Properties predicted by machine learning for real and hypothetical materials

[ML-HSE06 + SOC] Al0.125Ga0.875Sb/In0.125Al0.6875Ga0.1875As on In0.5625Al0.4375As(001) (remark: this method failed a lab check): valence band step from In0.125Al0.6875Ga0.1875As to Al0.125Ga0.875Sb = 1.04 eV